A fitted model's guesses for known or invented materials (not calculations).

With ML-HSE06+SOC, we obtain for the Cd₀.₃₇₅Mg₀.₆₂₅Te/Cd₀.₆₈₇₅Mg₀.₃₁₂₅Te heterojunction on a (110) MgS substrate (remark: this method failed a lab check) a valence-band edge of the first layer above that of the second layer of -0.23 eV. Calculations on YSrSiO₄F(100) surface in C2/c, No. 15 with ML-r2SCAN+rVV10 yield an ionization potential (IP) of 6.24 eV.